Predictions of a model fitted to DFT for real and hypothetical materials (not calculations).

crystal, functional, remark, n-type Schottky barrier [eV]
cubic CoAl(110)/cubic Dy2O3(110), ML-r2SCAN+rVV10 with HSE06 band edges, this method failed a lab check; 4f levels left out, 1.98